Estimates for ideal, clean interfaces

compound; method; remark; work of separation [J/m²]
TaN(10-11) (P-6m2) on top of Rb2S3(010); surrogate r²SCAN+rVV10; this method failed a lab check: work of separation; 3.22
ThSe(100) on top of AlSb(100); surrogate r²SCAN+rVV10; this method failed a lab check: work of separation; 1.27
ScGe(010) on top of TiIr3(110); surrogate r²SCAN+rVV10; -; 4.61
PaIr3(110) on top of TiS3(001); surrogate r²SCAN+rVV10; this method failed a lab check: work of separation; 2.26